Surrogate-model predictions

ML-r2SCAN run on As1 Ga1, vacancy-assisted diffusion of substitutional Ba on Ga sites, q = -4 finished: migration barrier = 2.46 eV
ML-estimated r2SCAN run on bixbyite Sc2O3, vacancy-assisted diffusion of substitutional Cl on O sites, q = +3 finished: migration barrier = 1.64 eV
surrogate r2SCAN run on Nb, vacancy-assisted diffusion of substitutional Zn on Nb sites finished: migration barrier = 0.97 eV
ML-predicted r2SCAN run on ordered zinc-blende InGaAs2, migration of the Mo interstitial, q = 0 finished: migration barrier = 0.68 eV
ML-predicted r2SCAN run on In1 P1, migration of the S interstitial, q = +1 finished: migration barrier = 1.03 eV
ML-HSE06 run on HfO2 [Pca21], Bi migration by the interstitial mechanism, polar orthorhombic, charge 0 finished: migration barrier = 1.45 eV
surrogate HSE06 run on O1 Zn1, migration of the Nb interstitial, q = +2 finished: migration barrier = 1.03 eV
ML-r2SCAN run on TiO2 [I41/amd], F migration by the vacancy mechanism, anatase, on O's site, paired with a vacancy of O, charge +1 finished: migration barrier = 2.29 eV